Output of a DFT surrogate (not first-principles results):

| compound | space group | theory | remark | result |
|---|---|---|---|---|
| amorphous hafnium tantalum oxynitride (Hf0.61Ta0.39O1.075N0.747) | - | ML-r2SCAN | a learned potential made the glass | static relative permittivity εr 25 |
| YAu2Zn2P2 | R-3m | ML-r2SCAN | - | ωp 4.4 eV |
| β-AlGaO3/β-Al0.5In0.25Ga1.25O3 on β-Al1.25In0.5Ga0.25O3(−201) | - | an ML model of a dielectric-dependent hybrid + spin-orbit coupling | this method failed a lab check | valence band offset ΔEv (positive if lower in β-Al0.5In0.25Ga1.25O3) -0.3 eV |
| amorphous SiO2/HfO2 with an oxide layer of 75% Ge and 25% Pm | - | ML-r2SCAN | a learned potential made the glass; this method failed a lab check; the HfO2 is largely crystalline | ΔVt -0.18 V |